Within ML-r2SCAN with hybrid band edges, amorphous Ge2Nb2O9 on InP (remark: a learned potential made the glass; this method failed a lab check) is found to have an electron barrier height of 1.68 eV.

Within ML-r2SCAN with hybrid band edges, amorphous Y2Zn2O5 on Si (remark: a learned potential made the glass; this method failed a lab check) is found to have an electron barrier height of 0.51 eV.

Within ML-r2SCAN with hybrid band edges, amorphous Lu0.7B0.3N1 on GaN (remark: a learned potential made the glass; this method failed a lab check) is found to have an electron barrier height of 0.63 eV.

amorphous Ge0.9Ti0.1O1.22N0.52 on GaN was studied in ML-r2SCAN with hybrid band edges (remark: a learned potential made the glass; this method failed a lab check), where its electron barrier height equals 0.88 eV.

Within ML-r2SCAN with hybrid band edges, amorphous ErTaO4 on 4H-SiC (remark: a learned potential made the glass; this method failed a lab check; 4f levels left out) is found to have an electron barrier height of 0.31 eV.

amorphous Be0.7La0.3O1.15 on 4H-SiC was studied in ML-r2SCAN with hybrid band edges (remark: a learned potential made the glass; this method failed a lab check), where its electron barrier height equals 1.11 eV.

amorphous Hf0.8Al0.2O1.9 on Si was studied in ML-r2SCAN with hybrid band edges (remark: a learned potential made the glass; this method failed a lab check), where its electron barrier height equals 1.56 eV.

Within ML-r2SCAN with hybrid band edges, amorphous Ta0.8Sc0.2S2.3 on Si (remark: a learned potential made the glass; this method failed a lab check) is found to have an electron barrier height of 0.83 eV.

amorphous Hf0.6Ti0.4O2 on monolayer WS2 was studied in ML-r2SCAN with hybrid band edges (remark: a learned potential made the glass; this method failed a lab check), where its electron barrier height equals 0.88 eV.

amorphous Hf2La2O7 on GaAs was studied in ML-r2SCAN with hybrid band edges (remark: a learned potential made the glass; this method failed a lab check), where its electron barrier height equals 2.09 eV.

amorphous EuYO3 on 4H-SiC was studied in ML-r2SCAN with hybrid band edges (remark: a learned potential made the glass; this method failed a lab check), where its electron barrier height equals -0.01 eV.

Within ML-r2SCAN with hybrid band edges, amorphous Lu2O3 on Ga2AsP (remark: a learned potential made the glass; this method failed a lab check) is found to have an electron barrier height of 1.38 eV.

Within ML-r2SCAN with hybrid band edges, amorphous BaO on 4H-SiC (remark: a learned potential made the glass; this method failed a lab check) is found to have an electron barrier height of -0.56 eV.

amorphous Ga0.7Ca0.3O1.35 on 4H-SiC was studied in ML-r2SCAN with hybrid band edges (remark: a learned potential made the glass; this method failed a lab check), where its electron barrier height equals -0.70 eV.

amorphous GaScO3 on Ge was studied in ML-r2SCAN with hybrid band edges (remark: a learned potential made the glass; this method failed a lab check), where its electron barrier height equals 1.72 eV.

Within ML-r2SCAN with hybrid band edges, amorphous Sc2Zr2O7 on Si (remark: a learned potential made the glass; this method failed a lab check) is found to have an electron barrier height of 1.30 eV.